crystal	symmetry	case	method	remark	result
Cu2GaAlO4	P-3m1	S on O's site, in the growth that favours it most	ML-r2SCAN with HSE06 band edges	further charges may be stable	formation energy with the Fermi level at midgap 3.20 eV
GaTiTaO6	Pna2_1, No. 33	O vacancy defect (VO)	an ML model of the study of a defect (r2SCAN, against HSE06's band edges)	further charges may be stable	E_form (mid-gap Fermi level, growth conditions favoring the defect) -0.47 eV
TiSiO4	P3_121, No. 152	O self-interstitial (O(i)), at the chemical potential limit most favorable to the defect	ML-r2SCAN with HSE06 band edges	further charges may be stable	formation energy with the Fermi level at midgap 2.59 eV
Sr2MgTeO6	C2/m	C on O's site, in the growth that favours it most	ML-r2SCAN with HSE06 band edges	further charges may be stable	formation energy with the Fermi level at midgap 6.40 eV
Cd4Se3S	Pmn2_1, No. 31	N at an interstitial site (N(i))	an ML model of the study of a defect (r2SCAN, against HSE06's band edges)	further charges may be stable	E_form (mid-gap Fermi level, growth conditions favoring the defect) 4.19 eV
LaAl3O6	C2/c, No. 15	substitutional N on the O site (NO), at the chemical potential limit most favorable to the defect	ML-r2SCAN with HSE06 band edges	further charges may be stable	formation energy with the Fermi level at midgap 1.77 eV
RbNa2TlO3	C2/m, No. 12	Rb on the Na site (RbNa), at the chemical potential limit most favorable to the defect	ML-r2SCAN with HSE06 band edges	further charges may be stable	formation energy with the Fermi level at midgap 0.95 eV
BaCa3Si2	Pmc2_1, No. 26	Ba vacancy defect (VBa), at the chemical potential limit most favorable to the defect	ML-r2SCAN with HSE06 band edges	further charges may be stable	formation energy with the Fermi level at midgap 1.72 eV
Rb2Ag4S3	C2/m, No. 12	substitutional Cd on the Ag site (CdAg), at the chemical potential limit most favorable to the defect	ML-r2SCAN with HSE06 band edges	further charges may be stable	formation energy with the Fermi level at midgap 0.54 eV
SrThP2	R-3m, No. 166	Th self-interstitial (Th(i)), at the chemical potential limit most favorable to the defect	ML-r2SCAN with HSE06 band edges	further charges may be stable	formation energy with the Fermi level at midgap 1.42 eV
Ba2Ca3SnSb2S10	Cm, No. 8	Sn on the Ca site (SnCa), at the chemical potential limit most favorable to the defect	ML-r2SCAN+rVV10 with HSE06 band edges	further charges may be stable	formation energy with the Fermi level at midgap 0.27 eV
BAs	F-43m	interstitial Cu	an ML model of the study of a defect (r2SCAN+rVV10, against HSE06's band edges)	further charges may be stable	E_form (mid-gap Fermi level, growth conditions favoring the defect) 3.76 eV
LiAl3SiAs2	P3m1, No. 156	As on the Al site (AsAl), at the chemical potential limit most favorable to the defect	ML-r2SCAN+rVV10 with HSE06 band edges	further charges may be stable	formation energy with the Fermi level at midgap 2.00 eV
ZnTiO3	R-3	O vacancy, in the growth that favours it most	ML-r2SCAN with HSE06 band edges	further charges may be stable	formation energy with the Fermi level at midgap 0.24 eV
SiO2	Cc, No. 9	substitutional Ge on the Si site (GeSi), at the chemical potential limit most favorable to the defect	ML-r2SCAN with HSE06 band edges	further charges may be stable	formation energy with the Fermi level at midgap 0.62 eV
TaAs4AuS8	Pnc2, No. 30	S vacancy defect (VS), at the chemical potential limit most favorable to the defect	ML-r2SCAN+rVV10 with HSE06 band edges	further charges may be stable	formation energy with the Fermi level at midgap 0.95 eV